Predictions of a model fitted to DFT for real and hypothetical materials (not simulated directly):

Calculations on Sr2PtZn2 (C2/m) with ML-DFT-r2SCAN yield a bulk/shear modulus ratio of 2.47. With ML-DFT-r2SCAN, we obtain for NbMnGaC (P-3m1) a reflectance at 650 nm of 52.3 %. With ML-DFT-r2SCAN, we obtain for K3Ca2PaS6 (C2/m) a r2SCAN gap without SOC of 2.44 eV. Calculations on Sc2Ga4NiPd (Cmcm) with ML-DFT-r2SCAN yield a hydrostatic bulk modulus of 115 GPa.